Estimates for ideal, clean interfaces

At the estimated r2SCAN+rVV10 level, the CdP2(100) [Pna2_1]/Cu2ZnGeS4(110) [I-42m] interface shows an ideal work of separation of 0.7 J/m2. At the estimated r2SCAN+rVV10 level, the PdCu3(100) [Pm-3m]/TaSb2(10-1) [C2/m] interface shows an ideal work of separation of 2 J/m2. According to estimated r2SCAN+rVV10, the PtSb(10-11) [P6_3/mmc]/Nb2Se3(10-1) [P2_1/m] interface has an ideal work of separation of 0.9 J/m2. At the estimated r2SCAN+rVV10 level, the NbN(100) [Fm-3m]/Ba2CaWO6(110) [I4/m] interface (remark: this method failed a lab check: work of separation) shows an ideal work of separation of 2.1 J/m2.